Values estimated by a neural network (not calculations).

| Crystal | Space group | Functional | C66 [GPa] |
|---|---|---|---|
| zirconium aluminum germanide (Zr3AlGe5) | No. 38 | ML-r2SCAN meta-GGA | 114.4 |